Values estimated by a neural network (not simulated directly):

[ML-r2SCAN+rVV10 with HSE06 band edges] P63/mmc Sr(10-11) on Pnma NdScO3(101) (remark: this method failed a lab check; 4f levels left out): electron barrier = 1.43 eV